{"compound": "amorphous Te28Ge19Se53", "method": "ML-r2SCAN+rVV10", "remark": "a learned potential made the glass", "formation energy per atom (E_form) [eV atom⁻¹]": -0.08}
{"compound": "hafnium titanium ruthenium germanide HfTiRu4Ge2", "space_group": "R-3m, no. 166", "system": "(0001) surface plane", "method": "ML-r2SCAN", "surface formation energy [J/m^2]": 2.68}